Estimates for ideal, clean interfaces

{"formula": "P4₂/mmc PtS(110) with a Pnma Ru₄Si₃(001) overlayer", "xc": "estimated r2SCAN+rVV10", "remark": "this method failed a lab check: work of separation", "ideal work of separation (W_sep) [J/m^2]": 2.6}
{"formula": "Fm-3m NaCl(100) with a Fd-3m LiGa(100) overlayer", "xc": "estimated r2SCAN+rVV10", "remark": "this method failed a lab check: work of separation", "ideal work of separation (W_sep) [J/m^2]": 0.3}